ML estimates for possibly hypothetical materials (not first-principles results)

Task: estimate the ML-HSE06, on the structure from r2SCAN, of the electrons alone, at long wavelengths result for monoclinic Bi2Si2O7 in C2/m.
Answer: birefringence magnitude 0.123

Q: What does ML-r2SCAN+rVV10 give for the YSe(100)/Mo5Ge3(100) interface?
A: The contact potential difference is -1.53 eV.